Values estimated by a neural network for materials that may not exist (not simulated directly).

Ag3MoF7 [Cm, monoclinic] by ML-r²SCAN+U shifted to the HSE06 gap → νd 16.8
Sn3H4KN7O [P21, monoclinic] by ML-r²SCAN+rVV10 shifted to the HSE06 gap → νd 19.1
KAg(AsH4)2 [R-3m, rhombohedral] by ML-r²SCAN shifted to the HSE06 gap → νd 14.1
N14H10S5 [P-1, triclinic] by ML-r²SCAN+rVV10 shifted to the HSE06 gap → νd 28.1